Estimated by a model fitted to DFT

estimated DFT-HSE06 gives the Ga-Zr pair (Ga_Si–Zr_C) in 3C-SiC [#216] an E_b (neutral defects, energy released on pairing) of 2.04 eV.